## Ba5Ge3 in P4/ncc
ML-r²SCAN results
ħω_p: 0.8 eV

## Ca3Pt4Si4 in Immm
ML-r²SCAN results
ħω_p: 4.1 eV

## BaAl5 in Immm
ML-r2SCAN+rVV10 results
ħω_p: 4.9 eV

## Dy3Co3Cu in Cmcm
ML-r²SCAN results
ħω_p: 2.2 eV

## Mg2MoB6 in P6/mmm
ML-r2SCAN, from the Fermi surface results
average plasma frequency: 4.2 eV

## Tc2FeRh in I-4m2
ML-r²SCAN results
ħω_p: 5.0 eV

## PtSc7TaO8 in F-43m
ML-r²SCAN results
ħω_p: 1.7 eV

## In5Sn2O12 in P-62m
ML-r²SCAN results
ħω_p: 1.0 eV

## Tb2CaRu7B2 in R-3m
ML-r²SCAN results
ħω_p: 3.3 eV

## Ti3Ga3Sb3Ir3N5 in I4mm
ML-r²SCAN results
ħω_p: 3.0 eV

## Ti2IrAu in P4/mmm
ML-r²SCAN results
ħω_p: 4.7 eV

## Hf3Mn8Al in Cm
ML-r²SCAN results
ħω_p: 1.5 eV